Estimates, from a fitted model

For each compound: ML-estimated Debye temperature [K]; ML-estimated average volume per atom [Å³]; ML-estimated enthalpy of formation ΔH_f [eV/atom]; ML-estimated thermal conductivity λ [W/(m K)]
AuSe2 173 23 -0.05 2.50
Ba0.89Ir4Ge0.1P11.9 395 16.4 -0.73 7.6
CRh2 378 11.6 0.02 19.2
Zr3P 306 19.8 -0.98 3.75
CsGaI4 102 46 -1.05 0.454
PrSiNi 263 19.6 -0.76 6.8
Tm3Fe3Co4Si10 490 14.1 -0.62 6.2
Ca0.1F2Pb0.9 (Fm-3m) 224 16.9 -2.53 0.92
LuPdSn (F-43m) 247 21 -0.93 14.9
Cu2Os2O7 (Fd-3m) 416 10.8 -0.99 6.3
CaGaNi 302 19.0 -0.43 27.1
Sr2CuMo0.4W0.6O6 370 12.4 -2.48 2.17
LuB2Pt2C 317 12.5 -0.59 15.5
Fe0.5Co0.5Sb2S4 (Pnma) 250 21 -0.37 1.27
AsBr0.01Cl0.99O 193 22 -1.08 1.88
FeAlCu2 371 12.4 -0.13 41.0
NbYSmV 198 24 0.02 8.1
Sr2Cu7P4 318 16.0 -0.50 22.0
Ni3GeC 352 10.7 -0.10 13.8
LiTeO3 415 11.3 -1.56 2.45
Os2Mn2O7 442 11.1 -1.49 5.5
ScGa6 (Pm-3m) 291 18.0 -0.32 33.6
Zr5Ge2.83Ru0.17 357 19.5 -0.89 10.8
Ti0.96V0.21Fe0.0366Cr1.7934 479 13.8 -0.04 27.0